At the ML-r2SCAN+rVV10 with HSE06 band edges level, Li3NbO4(110) deposited on AlInP2(100) [zincblende (110)], lattice match 2 shows a valence band offset ΔEv (positive if lower in AlInP2) of -3.11 eV. According to ML-r2SCAN with HSE06 band edges, a missing Na atom (v_Na) in NaSr2Si3O8(OH) (P-1) (remark: further charges may be stable) has a (-1/0) charge transition level above the VBM of 1.78 eV. At the ML-DFT-r2SCAN level, YGe (Pnma) shows an estimated energy gap of 0.00 eV. According to ML-r2SCAN with HSE06's shift, a-Ge0.4Se0.55S0.05 (remark: a learned potential made the glass; this method failed a lab check) has an estimated E_Tauc of 1.34 eV. According to ML-DFT-r2SCAN, K6Tl4Ge5S15(101) surface (I4_1/acd) (from the bulk band edges) has an ionization potential (IP) of 5.08 eV. According to ML-r2SCAN+rVV10, As2Sn2Se5 (P-3m1) has a CBM effective mass of 0.208 m0. According to ML-DFT-r2SCAN, the Hf3Sc–amorphous SiO2 interface (remark: a learned potential made the glass; this method failed a lab check) has an effective work function of 3.52 eV. At the ML-r2SCAN with HSE06 band edges level, a missing K atom (v_K) in NaK2Ho(PO4)2 (P-3m1) (remark: further charges may be stable; 4f levels left out) shows a (-1/0) charge transition level above the VBM of 1.45 eV.